Estimated by a model fitted to DFT

## 3C-SiC, complex of a Cr interstitial defect and P substituting for Si (Cr_i–P_Si)
ML-estimated HSE results
binding energy Eb for P_Si• + Cr_i× → (P_Si-Cr_i)• (positive means attraction): 0.33 eV

## monoclinic HfO2, complex of a vacancy on the O sublattice and As substituting for O (V_O–As_O)
estimated HSE results
remark: shallow levels aren't counted
trap level Et − Ev (0/+): 4.3 eV

## monoclinic ZrO2, complex of Sr substituting for Zr and Cu substituting for Zr (Sr_Zr–Cu_Zr)
estimated HSE results
binding energy Eb for Cu_Zr′′′ + Sr_Zr′′ → (Cu_Zr-Sr_Zr)′′′′′ (positive means attraction): -0.67 eV